Estimated by a model fitted to DFT

* Fm-3m Rb2O(100) on P42/mnm MgF2(100): surrogate r²SCAN+rVV10 ideal work of separation (W_sep) 0.25 J m-2
* TiO₂(101) [I4₁/amd] covered by M-LiTa₃O₈(110): surrogate r²SCAN+rVV10 ideal work of separation (W_sep) 0.43 J m-2